Surrogate-model predictions for materials that may not exist (not calculations)

Calculations on orthorhombic Ge$_5$Te$_2$Se$_2$O (space group Pbcm) with ML-r2SCAN yield a Young's modulus of 42.9 GPa. With ML-r2SCAN, we obtain for hexagonal LiSrAl$_2$N$_3$ (space group P6$_3$/mmc) a Young's modulus of 225 GPa. With ML-r2SCAN, we obtain for La3PdSn3 (space group Imm2) a Young's modulus of 68 GPa. Calculations on Ta3NbTe8 (space group P-3m1) with ML-r2SCAN+D4 yield a Young's modulus of 52 GPa.